Calculated results with some random noise added

β-silicon nitride, defect pair of Ti substituting for Si and B substituting for Si (TiSi–BSi) | approximate HSE06 | (0/-1) defect level above the top of the valence band: 0.95 eV
2H-molybdenum disulfide, defect pair of a vacancy on the S sublattice and a vacancy on the S sublattice (VS–VS) | approximate HSE06 | (0/-1) defect level above the top of the valence band: 1.14 eV